At the ML-r2SCAN+rVV10 with HSE06 band edges level, a GaBO₃(101̄1)/Cu₃VS₄(110) heterostructure shows a VBO (GaBO₃ − Cu₃VS₄) of -3.35 eV.
According to ML-r2SCAN+rVV10 with HSE06 band edges, a CsPbCl₃(100)/CuInS₂(110) heterostructure has a VBO (CsPbCl₃ − CuInS₂) of -0.17 eV.
At the ML-r2SCAN+rVV10 with HSE06 band edges level, a BiOCl(001)/CdCN₂(112̄0) heterostructure, fit 3 shows a VBO (BiOCl − CdCN₂) of -2.88 eV.
At the ML-r2SCAN+rVV10 with HSE06 band edges level, F-43m SiC(111)B on P63/m Ba4Ta2O9(0001) shows a VBO (SiC − Ba₄Ta₂O₉) of 2.89 eV.
At the ML-r2SCAN+rVV10 with HSE06 band edges level, P-43m Cu3TaS4(110) on P63/mmc MoS2(0001) shows a VBO (Cu₃TaS₄ − MoS₂) of 0.44 eV.
At the ML-r2SCAN+rVV10 with HSE06 band edges level, a LiBr(110)/PbF₄(001) heterostructure shows a VBO (LiBr − PbF₄) of 3.35 eV.
At the ML-r2SCAN+rVV10 with HSE06 band edges level, an AlInAs₂(100) [zincblende (110)]/ScN(100) heterostructure shows a VBO (AlInAs₂ − ScN) of 0.45 eV.
According to ML-r2SCAN+rVV10 with HSE06 band edges, R-3m RbNdO2(10-14) on P-421m BaSe3(100) (remark: 4f levels left out) has a VBO (RbNdO₂ − BaSe₃) of -0.34 eV.
According to ML-r2SCAN+rVV10 with HSE06 band edges, an orthorhombic CaSnO₃(100)/Si₂N₂O(100) heterostructure, fit 2 has a VBO (CaSnO₃ − Si₂N₂O) of -1.06 eV.
At the ML-r2SCAN+rVV10 with HSE06 band edges level, a Sr₂PdO₃(001)/YN(100) heterostructure shows a VBO (Sr₂PdO₃ − YN) of -0.99 eV.
At the ML-r2SCAN+rVV10 with HSE06 band edges level, a MgF₂(100)/ZrOS(100) heterostructure shows a VBO (MgF₂ − ZrOS) of -4.75 eV.
At the ML-r2SCAN+rVV10 with HSE06 band edges level, Fm-3m LiCl(100) on P4/nmm PbClF(001) shows a VBO (LiCl − PbClF) of 0.14 eV.
According to ML-r2SCAN+rVV10 with HSE06 band edges, an AlPO₄(101̄0)/YScO₃(110) heterostructure has a VBO (AlPO₄ − YScO₃) of -3.20 eV.
At the ML-r2SCAN+rVV10 with HSE06 band edges level, I4/mmm Ba2ZrO4(001) on Pbca HfO2(010) shows a VBO (Ba₂ZrO₄ − HfO₂) of 0.39 eV.
According to ML-r2SCAN+rVV10 with HSE06 band edges, a Ta₃N₅(110)/Bi₂TeO₆(010) heterostructure has a VBO (Ta₃N₅ − Bi₂TeO₆) of 1.36 eV.
At the ML-r2SCAN+rVV10 with HSE06 band edges level, Pnma Ca2Si(100) on R-3 ZnSnF6(01-12) shows a VBO (Ca₂Si − ZnSnF₆) of 5.90 eV.
According to ML-r2SCAN+rVV10 with HSE06 band edges, a ZnCN₂(110)/Lu₂Sn₂O₇(110) heterostructure has a VBO (ZnCN₂ − Lu₂Sn₂O₇) of 0.89 eV.
At the ML-r2SCAN+rVV10 with HSE06 band edges level, a TbPO₄(110)/InGaAs₂(100) [zincblende (110)] heterostructure, fit 2 (remark: 4f levels left out) shows a VBO (TbPO₄ − InGaAs₂) of -4.14 eV.
At the ML-r2SCAN+rVV10 with HSE06 band edges level, a ZnSiAs₂(110)/hexagonal MoTe₂(0001) heterostructure shows a VBO (ZnSiAs₂ − MoTe₂) of -0.15 eV.
According to ML-r2SCAN+rVV10 with HSE06 band edges, a PbSe(110)/MoSe₂(0001) heterostructure has a VBO (PbSe − MoSe₂) of 0.61 eV.
At the ML-r2SCAN+rVV10 with HSE06 band edges level, R-3m CdCl2(0001) on P42/m PdS(110) shows a VBO (CdCl₂ − PdS) of -2.39 eV.
According to ML-r2SCAN+rVV10 with HSE06 band edges, a CaS(100)/Mg₂PN₃(100) heterostructure has a VBO (CaS − Mg₂PN₃) of -0.44 eV.
At the ML-r2SCAN+rVV10 with HSE06 band edges level, a RuGa₂(001)/orthorhombic perovskite BaTiO₃(010) heterostructure shows a VBO (RuGa₂ − BaTiO₃) of 3.41 eV.
According to ML-r2SCAN+rVV10 with HSE06 band edges, a GdGaO₃(100)/BaTiSi₃O₉(0001) heterostructure (remark: 4f levels left out) has a VBO (GdGaO₃ − BaTiSi₃O₉) of -0.18 eV.